Learned estimates of DFT results for known or invented materials

With ML-r²SCAN, we obtain for crystalline TaZr on top of HfO2, interfacial oxygen 2 nm⁻² (remark: a learned potential made the glass; this method failed a lab check) an eWF of 3.64 eV.
With ML-HSE06, we obtain for a Nb-for-Ti substitution (Nb_Ti) in HfTiO4 [P-1, #2] (remark: further charges may be stable) an ε(+/0) − Ev of 3.94 eV.
Calculations on the 1L WS2–Hf0.9Sc0.1O1.95 interface with ML-r2SCAN with hybrid band edges (remark: a learned potential made the glass; this method failed a lab check) yield a conduction-edge offset (Hf0.9Sc0.1O1.95 relative to WS2) of 1.96 eV.
Calculations on a S-for-O substitution (S_O) in Li2Mo2O7 [P-1, #2] (in the growth that favours it most) with ML-r2SCAN with HSE06 band edges (remark: further charges may be stable) yield an energy of defect formation with the Fermi level at the gap centre of 1.97 eV.
Calculations on the (001) surface of Mn2Co5Ir13 [P4/mmm] with ML-RPBE yield a *NH3 adsorption energy ΔE from RPBE of -0.85 eV.
With ML-HSE06 + SOC, we obtain for a ZnCdSe (Zn content 68.75%)/SiGe (Ge content 68.75%) heterostructure, coherently strained to (110)-oriented Ge (remark: this method failed a lab check) a conduction band offset Ec(Si0.3125Ge0.6875) − Ec(Zn0.6875Cd0.3125Se) of 0.14 eV.
Calculations on Be7GeAs6 [Ibam, #72] with ML-r²SCAN yield a total (electronic + ionic) dielectric constant of 18.2.
With ML-RPBE, we obtain for the (120) face of Mg3Sc6B2S14 [P212121, #19] a H adsorption energy (RPBE) of -0.22 eV.
Calculations on CuGe3 [Pnma, #62] with ML-r²SCAN yield a shear modulus μ of 39.8 GPa.
Calculations on Ca3Zn3Ga8 [Immm, #71] with ML-r²SCAN yield a predicted band gap Eg of 0.00 eV.
With ML-r²SCAN, we obtain for Rh3Ir2Zn4GeSb [P3m1, #156] a shear modulus μ of 60 GPa.
With ML-r2SCAN+rVV10, we obtain for amorphous Cr94P6 oxynitride with 28% N (remark: a learned potential made the glass) an energy of formation ΔEf of -1.88 eV atom⁻¹.
Calculations on melt-quenched amorphous (SiO2)0.912(La2O3)0.036(TiO2)0.052 with ML-r²SCAN (remark: a learned potential made the glass) yield a predicted electronic band gap taking tail states into account of 3.96 eV.
Calculations on a MgZnO (Mg content 12.5%)/InAlN (In content 31.25%) heterostructure, coherently strained to (0001)-oriented GaN with ML-HSE06 + SOC (remark: this method failed a lab check) yield a valence band offset Ev(Mg0.125Zn0.875O) − Ev(In0.3125Al0.6875N) of 0.03 eV.
Calculations on O on As's site in PtAs2 [Pa-3] with ML-r2SCAN with HSE06 band edges (remark: further charges may be stable) yield an ε(+/0) − Ev of 0.47 eV.
With ML-r2SCAN+rVV10, we obtain for melt-quenched amorphous Mg33As11Te56 (at.%) (remark: a learned potential made the glass) a Young's modulus of 29.2 GPa.